# A fitted model's guesses for real and hypothetical materials (not first-principles results)

With ML-DFT (r2SCAN), we obtain for GdNi2Hg (Pmma) a ρ of 11.3 g/cm^3.
Calculations on TlZr2O2 (I4/mmm, no. 139) with ML-DFT (r2SCAN) yield a ρ of 8.52 g/cm^3.
With ML-BEEF-vdW, we obtain for Cs6Nd2Sc8Bi3Sb2 (Pmm2, no. 25) a ρ of 4.89 g/cm^3.
With ML-DFT (r2SCAN), we obtain for Pd2Au3Ag (Fddd, no. 70) a ρ of 15.3 g/cm^3.
Calculations on HfMnPoSe (C2/m, no. 12) with ML-DFT (r2SCAN) yield a ρ of 8.38 g/cm^3.
Calculations on Sc2ZrAlC (P4/mmm) with ML-DFT (r2SCAN) yield a ρ of 4.03 g/cm^3.
Calculations on Ba3PbBr4F4 (P4mm) with ML-r²SCAN+rVV10 yield a ρ of 5.78 g/cm^3.
Calculations on BeWO4 (P-43m, no. 215) with ML-DFT (r2SCAN) yield a ρ of 4.97 g/cm^3.